Estimated by a model fitted to DFT

Formula  Functional  Remark  Work of separation [J/m²]
W (110)/YB-ended YB₂ (11−21) stack  ML-r²SCAN+rVV10  this method has passed no lab check, and failed one on pairs that react  4.5
P63/mmc Ta2AlC(0001) on P4/mmm TiAl(101)  ML-r²SCAN+rVV10  -  4.6
TiN (001)/ScPO₄ (100) stack  ML-r²SCAN+rVV10  this method failed a lab check: a work of adhesion's change between two substrates  0.8
tetragonal BaTe₂ (112)/monoclinic HgCdO₂ (11-1) interface  ML-r²SCAN+rVV10  -  1
cubic CdSe (110)/cubic BaSnO₃ (110) interface  ML-r²SCAN+rVV10  -  1.1
half-Heusler LiAlSi (100)/orthorhombic SrSnO₃ (010) interface  ML-r²SCAN+rVV10  -  3.1
hexagonal WN (10-10)/tetragonal HgCdTe₂ (001) [zincblende (100)] interface  ML-r²SCAN+rVV10  this method failed a lab check: work of separation  0.4
δ-Ni₂Si (101)/body-centered tetragonal In (001) interface  ML-r²SCAN+rVV10  -  2.3
fcc Ag (110)/cubic HoTl (100) interface  ML-r²SCAN+rVV10  -  2.5
trigonal Te (10-10)/perovskite GdGaO₃ (100) interface  ML-r²SCAN+rVV10  -  0.4
B2 YAg (100)/hexagonal YB₂ (10-10) interface  ML-r²SCAN+rVV10  -  4.7
tetragonal BaAu₂O₄ (112)/tetragonal ScVO₄ (101) interface  ML-r²SCAN+rVV10  -  1.4